Estimates for ideal, clean interfaces

ML-estimated r2SCAN+rVV10 run on trigonal Ho₂O₂Se(011̄1) with a rock-salt InTe(110) overlayer (remark: this method failed a lab check: work of separation) finished: work of separation per unit area = 0.5 J/m^2
ML-estimated r2SCAN+rVV10 run on monoclinic As₂Te₃(001) with a trigonal SiTe₂(101̄0) overlayer (remark: this method failed a lab check: work of separation) finished: work of separation per unit area = 0.2 J/m^2